Surrogate-model predictions

ML-predicted HSE06 gives the Ca_Hf-Ca_Hf pair in monoclinic HfO2 an energy lowering upon pairing, Ca_Hf(0) + Ca_Hf(0) + h⁺ → Ca_Hf–Ca_Hf(+1) of 0.81 eV.
ML-HSE06 gives one Ga atom in place of a host Ti atom adjacent to Hf at a site normally held by Ti in anatase (TiO2) a binding energy associated with Ga_Ti(0) + Hf_Ti(0) → Ga_Ti–Hf_Ti(0) of 0.03 eV.
surrogate HSE06 gives the S_O-F_i complex in monoclinic ZrO2 (P21/c) an energy released by the reaction S_O(+4) + F_i(-1) → S_O–F_i(+3) of 2.21 eV.
surrogate HSE06 predicts that Ba at a Sn site paired with substitutional K on the Sn sublattice in alpha-SnO has a defect-pair binding energy for Ba_Sn(0) + K_Sn(-1) → Ba_Sn–K_Sn(-1) of 0.1 eV.
ML-estimated HSE06 predicts that B on Ce's site next to Mg on Ce's site in cubic CeO2 has an energy gain upon B_Ce(0) + Mg_Ce(0) → B_Ce–Mg_Ce(0) of 1.11 eV.
surrogate HSE06 predicts that a Co atom at an interstitial site next to a F atom at an interstitial site in BN (F-43m) has a fixed-charge binding energy (q = +2) of 1.16 eV.
surrogate HSE06 predicts that substitutional gallium on the phosphorus sublattice next to an antimony atom occupying an indium site in zinc-blende InP has a binding energy (positive if they attract) (Fermi level at the conduction band's bottom) of 1.39 eV.
estimated HSE06 gives a complex of Hf replacing a Zn atom and an extra, interstitial N atom in B4 ZnO a binding energy (attraction positive) for Hf_Zn(+2) + N_i(-1) → Hf_Zn–N_i(+1) of 1.76 eV.
ML-estimated HSE06 predicts that a Be atom occupying a Hf site next to Ta at a Zr site in Hf0.5Zr0.5O2 in hafnia's polar orthorhombic form, with Hf and Zr in alternate (001) planes has a complex binding energy for total charge 0 of 0.43 eV.
ML-estimated HSE06 predicts that a complex of substitutional boron on the copper sublattice and an extra, interstitial chromium atom in cuprite Cu2O has a binding energy evaluated at mid-gap of 0.7 eV.
ML-estimated HSE06 predicts that substitutional Y on the Al sublattice next to Zr replacing an Al atom in α-Al2O3 has a binding energy of the complex formed via Y_Al(0) + Zr_Al(+1) → Y_Al–Zr_Al(+1) of 0.19 eV.
ML-HSE06 predicts that a complex of C on the Ge site and a C interstitial in SiGe, ordered as zinc blende (the real alloy is random) has a neutral complex dissociation energy of 1.43 eV.
ML-HSE06 gives Ag on C's site next to interstitial Mn in 4H-SiC a binding energy for all-neutral constituents of 3.23 eV.
ML-predicted HSE06 gives the P_Y-Ti_Y complex in cubic Y2O3 (Ia-3) a binding energy (positive if they attract) (P_Y(-2) + Ti_Y(0) → P_Y–Ti_Y(-2)) of 0.91 eV.
ML-HSE06 gives the nearest-neighbour configuration of Be on the Zn sublattice and Si at a site normally held by Se in zinc-blende ZnSe (F-43m) a fixed-charge binding energy (q = -1) of 0.22 eV.
estimated HSE06 predicts that the Li interstitial next to interstitial F in bixbyite In2O3 has a neutral-state association energy of 2.32 eV.
estimated HSE06 gives F on O's site next to Lu on Ge's site in quartz-type GeO2 a pair binding energy (F_O(+1) + Lu_Ge(0) → F_O–Lu_Ge(+1)) of 1.32 eV.
ML-HSE06 predicts that C on S's site next to interstitial Be in 2H-WS2 (P63/mmc) has a neutral complex dissociation energy of 3.9 eV.
estimated HSE06 predicts that the nearest-neighbour pair of Cr occupying one Ge site and one S atom in place of a host Ge atom in diamond-cubic Ge (Fd-3m) has a binding energy (positive if they attract) (Cr_Ge(0) + S_Ge(+2) → Cr_Ge–S_Ge(+2)) of 0.63 eV.
surrogate HSE06 predicts that substitutional Sb on the Si sublattice paired with a C_i interstitial in beta-Si3N4 (P63/m) has a stabilization energy of the pair in Sb_Si(+1) + C_i(+1) → Sb_Si–C_i(+2) of -0.57 eV.
estimated HSE06 gives Hf at a site normally held by Sc and the Al_Sc substitutional defect side by side in bixbyite Sc2O3 a complex binding energy, Al_Sc(+1) + Hf_Sc(+1) → Al_Sc–Hf_Sc(+2) of -0.13 eV.
ML-predicted HSE06 predicts that a vacancy on the C sublattice adjacent to substitutional Br on the C site in diamond has a binding energy (positive if they attract) (Br_C(0) + v_C(-1) → Br_C–v_C(-1)) of 9.24 eV.
ML-predicted HSE06 gives substitutional O on the Si sublattice beside substitutional Al on the Si sublattice in alpha-quartz SiO2 (P3221) a binding energy (Fermi level at the valence band's top) of 1.12 eV.
surrogate HSE06 gives the Hf vacancy as a nearest neighbour of a single La atom replacing Si in hafnon, HfSiO4 a complex binding energy, La_Si(-1) + v_Hf(0) → La_Si–v_Hf(-1) of 2.75 eV.
ML-estimated HSE06 predicts that one Sr atom in place of a host Mo atom directly beside P substituting for S in 2H-MoS2 has a complex binding energy, P_S(-1) + Sr_Mo(0) + h⁺ → P_S–Sr_Mo(0) of 1.14 eV.
ML-estimated HSE06 gives a nearest-neighbor pair of a missing Si atom and substitutional Ca on the Zr sublattice in zircon, ZrSiO4 a binding energy (positive if they attract) (Ca_Zr(-2) + v_Si(-1) → Ca_Zr–v_Si(-3)) of -0.11 eV.
ML-predicted HSE06 gives a nearest-neighbor pair of an extra, interstitial K atom and Nb substituting for Ga in zinc-blende GaAs a binding energy for all-neutral constituents of 0.23 eV.
ML-HSE06 gives the nearest-neighbour pair of one Mo atom in place of a host Ga atom and substitutional Fe on the Ga site in beta-Ga2O3 (C2/m) a neutral complex dissociation energy of 0.1 eV.
surrogate HSE06 predicts that a Ni_i interstitial beside a beryllium atom occupying an aluminum site in wurtzite AlN has a binding energy (positive if they attract) (Be_Al(-1) + Ni_i(0) → Be_Al–Ni_i(-1)) of 0.51 eV.
surrogate HSE06 gives the nearest-neighbour configuration of As at a site normally held by In and the Re_Ga substitutional defect in CuAu-I ordered InGaAs2 (an ordered alloy) a binding energy (positive if they attract) (As_In(+1) + Re_Ga(0) → As_In–Re_Ga(+1)) of 0.33 eV.
estimated HSE06 gives substitutional silicon on the zinc sublattice next to titanium on the indium site in InGaZnO4 (P2/m) (an ordered alloy) a binding energy for E_F pinned at the conduction band's bottom of -0.47 eV.
ML-estimated HSE06 gives substitutional Y on the Ga sublattice beside a Fe atom occupying a Ga site in wurtzite GaN (P63mc) a binding energy for all-neutral constituents of 0.07 eV.